Estimated by a model fitted to DFT

The Se_O-Na_Zn complex in zinc oxide was studied in ML-estimated DFT-HSE06 (remark: shallow levels aren't counted), where its transition level below conduction band (+4/+3) equals 2.3 eV.

The Va_O-As_O complex in magnesium oxide was studied in surrogate DFT-HSE06, where its binding energy (positive if they attract) (As_O(-1) + v_O(+1) → As_O–v_O(0)) equals 1.24 eV.

Within estimated DFT-r2SCAN, diffusion of interstitial Be in gallium antimonide (neutral charge state) is found to have a migration barrier of 0.74 eV.

The Va_O-Nb_Al complex in rhombohedral perovskite lanthanum aluminate was studied in ML-estimated DFT-HSE06, where its binding energy (positive if they attract) (Fermi level at the valence band's top) equals -0.49 eV.

Within surrogate DFT-HSE06, Li on Al's site next to W on Al's site in wurtzite AlN [P63mc] (remark: shallow levels aren't counted) is found to have a transition level above valence band (+1/0) of 2.35 eV.

Within estimated DFT-r2SCAN, diffusion of interstitial Pt in yttrium oxide [Ia-3, cubic] (bixbyite, 1+ charge state) is found to have a migration barrier of 1.2 eV.

Within ML-estimated DFT-HSE06, the Nb_Sn-Cu_Sn complex in tetragonal rutile tin dioxide is found to have a binding energy (positive if they attract) (between neutral defects) of 2.94 eV.

Within estimated DFT-HSE06, the S_O-F_O complex in α-alumina [R-3c, rhombohedral] is found to have a binding energy (positive if they attract) (between neutral defects) of 0.54 eV.

The Zn_Ge-Y_Ge complex in rutile germanium dioxide was studied in surrogate DFT-HSE06 (remark: shallow levels aren't counted), where its transition level above valence band (+1/0) equals 0.26 eV.

The Y_Hf-W_Hf complex in hafnium oxide [Pca2_1, orthorhombic] was studied in estimated DFT-HSE06 (remark: shallow levels aren't counted), where its transition level below conduction band (+1/0) equals 2.9 eV.

A complex of Zn substituting for Cu and B substituting for Cu in cuprite cuprous oxide was studied in ML-DFT-HSE06 (remark: shallow levels aren't counted), where its transition level above valence band (+1/0) equals 1.58 eV.

The Be_i-Ag_Si complex in silicon was studied in ML-DFT-HSE06, where its binding energy (positive if they attract) (Fermi level at the conduction band's bottom) equals 1.46 eV.

Within surrogate DFT-HSE06, the Na_i-P_C complex in 4H-silicon carbide [P6_3mc, hexagonal] is found to have a binding energy (positive if they attract) (P_C(+1) + Na_i(+1) → P_C–Na_i(+2)) of -0.33 eV.

Within surrogate DFT-HSE06, the Ti_Zr-Na_Zr complex in monoclinic zirconia [P2_1/c, monoclinic] is found to have a binding energy (positive if they attract) (Na_Zr(-3) + Ti_Zr(0) → Na_Zr–Ti_Zr(-3)) of 0.44 eV.

The Re_Si-N_O complex in α-quartz silica [P3_221, trigonal] was studied in ML-estimated DFT-HSE06, where its binding energy (positive if they attract) (N_O(-1) + Re_Si(-1) → N_O–Re_Si(-2)) equals -0.53 eV.

Within ML-estimated DFT-HSE06, the F_O-Be_Ti complex in rutile (titanium dioxide) (remark: shallow levels aren't counted) is found to have a transition level below conduction band (+2/+1) of 3.06 eV.

Within ML-predicted DFT-HSE06, the Va_As-Ta_In complex in CuAu-I ordered InGaAs2 [P-4m2, tetragonal] (chemically ordered alloy) is found to have a binding energy (positive if they attract) (between neutral defects) of 0.35 eV.

Within ML-estimated DFT-HSE06, Y on Sn's site next to interstitial Cu in α-SnO [P4/nmm] is found to have a binding energy (positive if they attract) (between neutral defects) of -0.12 eV.

Within ML-estimated DFT-HSE06, the N_i-H_i complex in 2H-tungsten disulfide [P6_3/mmc, hexagonal] is found to have a binding energy (positive if they attract) (Fermi level at the valence band's top) of 1.21 eV.

The Si_Sr-C_Ti complex in antiferrodistortive strontium titanate was studied in surrogate DFT-HSE06, where its binding energy (positive if they attract) (C_Ti(0) + Si_Sr(0) → C_Ti–Si_Sr(0)) equals 0.61 eV.

Within surrogate DFT-HSE06, Ga on Hf's site next to P on Hf's site in HfZrO4 [Pc] (an ordered alloy) (remark: shallow levels aren't counted) is found to have a transition level above valence band (0/-2) of 4.42 eV.

Within estimated DFT-HSE06, the Va_Ge-Te_Ge complex in germanium (remark: shallow levels aren't counted) is found to have a transition level below conduction band (+1/0) of 0.73 eV.

Ag on Hf's site next to Ge on Si's site in HfSiO4 [I41/amd] was studied in ML-estimated DFT-HSE06 (remark: shallow levels aren't counted), where its transition level above valence band (+1/0) equals 0.28 eV.

Within ML-estimated DFT-HSE06, the Ti_Ca-Be_Ca complex in calcium fluoride [Fm-3m, cubic] is found to have a binding energy (positive if they attract) (Be_Ca(-1) + Ti_Ca(0) → Be_Ca–Ti_Ca(-1)) of 0.91 eV.